Properties predicted by machine learning:

According to ML-r²SCAN, the (001) surface of Zr2Sc8V3GaFe3 (Pmm2) has a WF of 3.16 eV.
According to ML-r²SCAN+U, SrTi2VO6 (Cm) has a bulk modulus B of 144 GPa.
At the ML-r²SCAN level, amorphous Co73P19Ti8 (remark: a learned potential made the glass) shows a ρ of 7.79 g/cm^3.
At the ML-r²SCAN level, Na2MnSe2S (C2/m) shows a modulus of rigidity (G) of 20.6 GPa.
According to ML-r²SCAN, the (001) surface of NaAg2PS4 (I-42m) has an E_vac − E_VBM of 5.49 eV.
At the ML-r²SCAN level, Ti in dilute solid solution in face-centered cubic gold shows an E_sol relative to the pure solute element of -1.16 eV.
At the ML-HSE06+SOC level, the Al0.5Ga0.5N/Mg0.25Cd0.25Zn0.5O heterojunction, strained to GaN (10−10) (remark: this method failed a lab check) shows a CBO (Mg0.25Cd0.25Zn0.5O relative to Al0.5Ga0.5N) of -1.09 eV.
According to ML-r²SCAN, ZnTa2N4 (R-3) has a bulk modulus B of 129 GPa.
At the ML-r²SCAN+rVV10 level, a neutral lithium monovacancy (V_Li) in PLi2Zn (Fm-3m) (Li-rich) shows an E_form of 0.66 eV.
According to ML-RPBE, the (12-30) facet of TaAl12 (P6_3/m) has a ΔE_NH* (RPBE) of -0.81 eV.
At the ML-DD-RSH-CAM level, Ru vacancy in Ga16Mo3Ru7O47 (Cmcm) (remark: further charges may be stable) shows a donor level (0/+) above Ev of 1.25 eV.
At the ML-r²SCAN level, MoPt2Si3 on a GaP(110) substrate shows an interfacial energy per unit area (γ_int) of 0.93 J m-2.
According to ML-r²SCAN, a-Si21.7Al11.8Y2.1O64.3 (remark: a learned potential made the glass) has an estimated electronic gap counting tail states of 4.68 eV.
At the ML-HSE level, the (001) facet of Sr3Sc4O9 (P-1) (from the bulk band edges) shows an E_vac − E_VBM of 5.28 eV.
At the ML-HSE06+D3 level, Ag2SiSSe2 (Cmc2_1) shows an E_f of -0.35 eV/atom.
At the ML-r²SCAN level, Nb64PtSi31C32 (P-6m2) shows an estimated band-gap energy of 0.00 eV.